crystal & symmetry & theory & hole density of states mass [m_e] \\
\hline
Hg2ZnGeTeSe3 & Cm & ML-r²SCAN+rVV10 & 0.78 \\
YEr7I4F20 & P42/mmc & ML-r²SCAN+rVV10 & 3.57 \\
Na2CdBrCl3 & Immm & ML-r²SCAN+rVV10 & 4.6 \\
CrTeVCl6 & P312 & ML-r²SCAN+U+rVV10 & 5.5 \\
K2SrCl4 & Pbam & ML-r²SCAN+rVV10 & 5.3 \\
KLi2AsS4 & Pm & ML-r²SCAN+rVV10 & 2.18 \\
Sr2InO3I & P4/nmm & ML-r²SCAN+rVV10 & 3.41 \\
SrLu2O4 & Pnma & ML-r²SCAN & 4.0 \\
Li2CuAlCl7 & Imma & ML-r²SCAN+U & 5.0 \\
RbGeI2Br & Cm & ML-r²SCAN+rVV10 & 0.204 \\
MnHCr2O7 & P2_1 & ML-r²SCAN+U & 4.5 \\
KSn3As3 & P2/m & ML-r²SCAN+rVV10 & 1.12 \\